Estimates for ideal, clean interfaces

orthorhombic Ag2BaSnSe4(010)/rhombohedral Ba2PCl(0001); estimated r2SCAN+rVV10; work of separation W_sep 0.61 J/m2
cubic LaMg(100)/tetragonal Pt2Si(112); estimated r2SCAN+rVV10; work of separation W_sep 3.18 J/m2
Cmcm LaRh(010) on R-3m Ti5Al2C3(0001); estimated r2SCAN+rVV10; work of separation W_sep 2.63 J/m2
Pm-3m KMgF3(110) on Fd-3m MgAl2O4(110); estimated r2SCAN+rVV10; work of separation W_sep 2.09 J/m2
cubic Mo3Si(111)/cubic Tl2PtCl6(111); estimated r2SCAN+rVV10 (remark: this method failed a lab check: work of separation); work of separation W_sep 2.08 J/m2
orthorhombic CuSe2(001)/rutile-type RuO2(110); estimated r2SCAN+rVV10; work of separation W_sep 1.34 J/m2
hexagonal Hf5Si3(0001)/tetragonal VNi3(101); estimated r2SCAN+rVV10; work of separation W_sep 4.84 J/m2
cubic TiN(100)/B2 LiTl(100); estimated r2SCAN+rVV10; work of separation W_sep 1.26 J/m2
cubic TaIr3(111)/Cu3Au-type NbIr3(100); estimated r2SCAN+rVV10; work of separation W_sep 5.81 J/m2
B2 SmRh(110)/bct In(110); estimated r2SCAN+rVV10; work of separation W_sep 1.95 J/m2
rhombohedral AgScO2(01-12)/cubic FeSi(100); estimated r2SCAN+rVV10; work of separation W_sep 1.94 J/m2
Pbcm CaNb2O4(100) on Pbam PbZrO3(001); estimated r2SCAN+rVV10; work of separation W_sep 1.34 J/m2